ML estimates for real and hypothetical materials (not calculations):

We ran ML-r2SCAN+rVV10 on a hexagonal MoN(10-10)/cubic Mo3Ge(111) stack (remark: this method failed a lab check) and found that its work of separation is 4.27 J/m².

When an orthorhombic VB(010)/perovskite CaSnO3(100) stack is calculated with ML-r2SCAN+rVV10 (remark: this method failed a lab check), the work of separation is 3.49 J/m².

We ran ML-r2SCAN+rVV10 on an antifluorite Ir2P(110)/cubic ZrO2(110) stack, lattice match 3 (remark: this method failed a lab check) and found that its work of separation is 1.74 J/m².

We ran ML-r2SCAN+rVV10 on R-3m B(01-12) on Pm-3n Nb3Pt(111) (remark: this method failed a lab check) and found that its work of separation is 4.85 J/m².

When a rhombohedral Ca2PI(0001)/half-Heusler YNiSb(110) stack is calculated with ML-r2SCAN+rVV10 (remark: this method failed a lab check), the work of separation is 0.56 J/m².

When a zinc-blende AlSb(110)/triclinic HfZrO4(001) [baddeleyite (001)] stack is calculated with ML-r2SCAN+rVV10 (remark: this method failed a lab check), the work of separation is 0.99 J/m².

We ran ML-r2SCAN+rVV10 on a monoclinic BiScO3(010)/monoclinic Ba2Bi2O5(100) stack (remark: this method failed a lab check) and found that its work of separation is 1.03 J/m².

When a loellingite FeAs2(010)/orthorhombic SrGd2O4(001) stack, lattice match 2 is calculated with ML-r2SCAN+rVV10 (remark: this method failed a lab check), the work of separation is 0.84 J/m².

We ran ML-r2SCAN+rVV10 on a trigonal Sm2O2Se(01-11)/cubic CoAl2O4(100) stack (remark: this method failed a lab check) and found that its work of separation is 1.79 J/m².

When a cubic YP(100)/fcc Al(100) stack, lattice match 2 is calculated with ML-r2SCAN+rVV10 (remark: this method failed a lab check), the work of separation is 1.18 J/m².

When a tetragonal BaSe3(001)/β-TeO3(10-11) stack is calculated with ML-r2SCAN+rVV10 (remark: this method failed a lab check), the work of separation is 1.70 J/m².

We ran ML-r2SCAN+rVV10 on a cubic ZnSe(100)/α-CdP2(010) stack (remark: this method failed a lab check) and found that its work of separation is 0.77 J/m².

We ran ML-r2SCAN+rVV10 on a fluorite ThO2(111)/cubic Ge(110) stack (remark: this method failed a lab check) and found that its work of separation is 0.85 J/m².

When a hexagonal Cr2AlC(10-10)/half-Heusler HoAuSn(110) stack is calculated with ML-r2SCAN+rVV10 (remark: this method failed a lab check), the work of separation is 1.92 J/m².

When Fm-3m Ag(100) on I-42d CuAlS2(101) is calculated with ML-r2SCAN+rVV10 (remark: this method failed a lab check), the work of separation is 0.97 J/m².

When Fm-3m TaN(100) on Pmc21 InGaN2(010) [wurtzite (10-10)] is calculated with ML-r2SCAN+rVV10 (remark: this method failed a lab check), the work of separation is 2.32 J/m².

When a rhombohedral Y2C(0001)/cubic SrSe(100) stack is calculated with ML-r2SCAN+rVV10 (remark: this method failed a lab check), the work of separation is 0.77 J/m².

We ran ML-r2SCAN+rVV10 on a monoclinic HfTe3(001)/orthorhombic YGe(010) stack, lattice match 3 (remark: this method failed a lab check) and found that its work of separation is 1.40 J/m².

We ran ML-r2SCAN+rVV10 on an orthorhombic Te2SO7(010)/orthorhombic PtO2(100) stack (remark: this method failed a lab check) and found that its work of separation is 0.50 J/m².

We ran ML-r2SCAN+rVV10 on a cubic CdSe(110)/rhombohedral LiPb(01-12) stack (remark: this method failed a lab check) and found that its work of separation is 0.80 J/m².

We ran ML-r2SCAN+rVV10 on Fm-3m CaF2(111) on I4/mcm Mo5Ge3(110), fit 3 (remark: this method failed a lab check) and found that its work of separation is 0.67 J/m².

When a η′-Cu6Sn5(110)/monoclinic Al2O3(100) stack is calculated with ML-r2SCAN+rVV10 (remark: this method failed a lab check), the work of separation is 0.44 J/m².

We ran ML-r2SCAN+rVV10 on an orthorhombic PbZrO3(100)/hexagonal NbN(10-10) stack, lattice match 2 (remark: this method failed a lab check) and found that its work of separation is 0.77 J/m².

We ran ML-r2SCAN+rVV10 on a cubic BaNbO3(111)/cubic BaSe(100) stack (remark: this method failed a lab check) and found that its work of separation is 1.21 J/m².

When an orthorhombic SrV2O6(100)/orthorhombic PbZrO3(001) stack is calculated with ML-r2SCAN+rVV10 (remark: this method failed a lab check), the work of separation is 0.42 J/m².

When I-42d ZnSnSb2(101) on P63/mmc MoTe2(0001) is calculated with ML-r2SCAN+rVV10 (remark: this method failed a lab check), the work of separation is 0.24 J/m².

We ran ML-r2SCAN+rVV10 on a γ-Bi2MoO6(120)/cubic InP(100) stack (remark: this method failed a lab check) and found that its work of separation is 0.85 J/m².

We ran ML-r2SCAN+rVV10 on an orthorhombic PtGe2(101)/zinc-blende ZnTe(100) stack (remark: this method failed a lab check) and found that its work of separation is 0.95 J/m².

When an orthorhombic LaAsTe(100)/rhombohedral NaInSe2(10-14) stack is calculated with ML-r2SCAN+rVV10 (remark: this method failed a lab check), the work of separation is 0.67 J/m².

We ran ML-r2SCAN+rVV10 on Pnma CaTiO3(010) on P21/c La2SiO5(100) (remark: this method failed a lab check) and found that its work of separation is 1.64 J/m².

When P6/mmm TiB2(0001) on P21/m Ta2Se3(10-1) is calculated with ML-r2SCAN+rVV10 (remark: this method failed a lab check), the work of separation is 2.42 J/m².

When a cubic SrHg(110)/tetragonal CoGa3(100) stack is calculated with ML-r2SCAN+rVV10 (remark: this method failed a lab check), the work of separation is 1.82 J/m².